Predictions of a model fitted to DFT for possibly hypothetical materials (not simulated directly).

compound & space group & system & functional & result \\
\hline
Ba$_{3}$Bi$_{2}$S$_{6}$ & C2/m, No. 12 & (001) surface plane & ML-r²SCAN+rVV10 & predicted band gap energy at the crystal face 1.17 eV \\
Ti(SeO$_{3}$)$_{2}$ & P2$_{1}$/c, No. 14 & - & ML-r²SCAN & vibrational free energy at 50 K 69.2 meV/atom \\
Li$_{2}$BaHfS$_{4}$ & I$\bar{4}$2m, No. 121 & - & ML-r²SCAN+SOC & VB spin-splitting coefficient α 0.0945 eV Å \\
Zr$_{9}$In$_{12}$GaAg$_{7}$ & Pm$\bar{3}$m, No. 221 & - & ML-r²SCAN & 11 component of the elastic stiffness tensor in Voigt notation 147 GPa \\